# Properties predicted by machine learning for known or invented materials

When the (001) surface of Cu₂Ru₅Hf (No. 139) is calculated with ML-PBEsol, the surface energy is 2.2 J/m2. We ran ML-r2SCAN+rVV10 on the (010) surface of YZrGe2 (Pmn21) and found that its surface energy is 1.4 J/m2.